1. amorphous Si80Al20 oxynitride with 10% N: ML-r²SCAN with HSE06's shift (remark: a learned potential made the glass; this method failed a lab check) estimated Tauc band gap 6.3 eV
2. monolayer SnS2 on HfSiS: ML-r²SCAN+rVV10 unrelaxed work of adhesion 0.2 J/m²
3. Mn-Ir compound Mn3Ir13 (R-3m, No. 166), (10-17) surface plane: ML-r2SCAN workfunction 5.2 eV
4. Y5C4Cu (P4/mmm, No. 123): ML-r2SCAN unscreened plasma frequency 2.1 eV
5. NaInSb4 (sodium indium antimonide) (Pnma, No. 62), Sb vacancy (V_{Sb}), growth conditions giving the lowest defect formation energy: ML-r²SCAN+rVV10 with HSE06 band edges (remark: further charges may be stable) defect formation energy with EF halfway between the VBM and CBM 1.1 eV
6. Pd(111) on Mo2N(100) (anti-anatase structure): ML-r²SCAN+rVV10 (remark: this method failed a lab check) work of separation 3.8 J/m²
7. Li2Ni12P7 (P-6), (12-31) surface: ML-r2SCAN HCOO adsorption energy using the regularized-restored SCAN (r²SCAN) functional -2.3 eV
8. FrK5Sb2H9Au6 (P1, No. 1): ML-r²SCAN+rVV10 hole effective mass mh* 1.3 m₀
9. Pd(Cl) alloy at 800 K: ML-r2SCAN ΔG_seg at grain boundaries -0.8 eV
10. amorphous SiO2/HfO2 with an oxide layer of 75% Ta and 25% La: ML-r2SCAN (remark: a learned potential made the glass; this method failed a lab check; the HfO2 is largely crystalline) threshold voltage shift -0.26 V
11. PbHfxTi1−xO3 (x = 0.75)/BiLuO3 heterojunction on a (001) Ba0.5Sr0.5ZrO3 substrate: an ML model of a dielectric-dependent hybrid + spin-orbit coupling (remark: this method failed a lab check) conduction band offset Ec(second layer) − Ec(first layer) 0.6 eV
12. Gd-Ru-Cd compound Gd2RuCd (Fmm2, No. 42): ML-r2SCAN estimated energy band gap 0.0 eV
13. BeTe(001)/Ta2Si interface: ML-r2SCAN interfacial energy per unit area (γ_int) 1.6 J/m²
14. amorphous Ti15Ge26Sb11Te48 (at.%): ML-r²SCAN with HSE06's shift (remark: a learned potential made the glass; this method failed a lab check) estimated Tauc band gap 0.8 eV
15. Cd4Ca3Pb3O12Se (C2/c): ML-r2SCAN compression modulus 94 GPa
16. Zr15CrO6N18 (R3, No. 146): ML-r2SCAN compression modulus 202 GPa
17. Sr2CrN3 (strontium chromium nitride) (P-1, No. 2), substitutional Si on the N site (Si_{N}): ML-r²SCAN with HSE06 band edges (remark: further charges may be stable) (0/1-) defect level above the top of the valence band 1.2 eV
18. LuAl3Ga3Pb2O11 (P2_1/m, No. 11): ML-r2SCAN formation energy -2.5 eV atom⁻¹
19. SnO2(100) with an AlO2H(100) overlayer: ML-r²SCAN+rVV10 (remark: this method failed a lab check) work of separation 0.9 J/m²
20. ScN(100) with a Rb2S3(110) overlayer: ML-r²SCAN+rVV10 (remark: this method failed a lab check) work of separation 0.4 J/m²
21. Sr-Mn-Cu-Ni compound Sr8Mn4CuNi7 (Amm2, No. 38): ML-r2SCAN compression modulus 40 GPa
22. Ni-Hf-Sn compound Ni2HfSn (P6_3/mmc, No. 194), vacancy-mediated Sn self-diffusion, path: the easiest: ML-r²SCAN on a learned potential's paths diffusion barrier 1.7 eV
23. P63/mmc C(0001) on R-3m Ca2Pt3O8(0001): ML-r²SCAN+rVV10 (remark: this method failed a lab check) work of separation 0.4 J/m²
24. Ti5P2Se4 bilayer: ML-r²SCAN+rVV10 (remark: this method failed a lab check) work of separation 0.39 J/m²
25. Rb2CaCd2S4 (rubidium calcium cadmium sulfide) (C2/m, No. 12): ML-r²SCAN+rVV10 elastic shear modulus 17 GPa
26. Sc0.6Ta0.4O1.9–Si interface: ML-r²SCAN with hybrid band edges (remark: a learned potential made the glass; this method failed a lab check) conduction band offset Ec(insulator) − Ec(semiconductor) 1.1 eV
27. amorphous Y27Sb48Se25: ML-r²SCAN+rVV10 (remark: a learned potential made the glass) density 5.7 g/cc
28. amorphous Si64C29N7 (2.525 g/cc): ML-r²SCAN+rVV10 (remark: a learned potential made the glass) E_form 0.1 eV atom⁻¹
29. amorphous Ge27Sb6Se67 (at.%): ML-r²SCAN+D3 (remark: a learned potential made the glass) E_form -0.2 eV atom⁻¹
30. Tl2KSbF6 (Fm-3m, No. 225): ML-HSE06 estimated energy band gap 4.1 eV
31. N6H7IO3 (P21): ML-r²SCAN+rVV10 electron effective mass 4 m₀
32. TiN(100) with a WN(0001) overlayer: ML-r²SCAN+rVV10 (remark: this method failed a lab check) work of separation 3.8 J/m²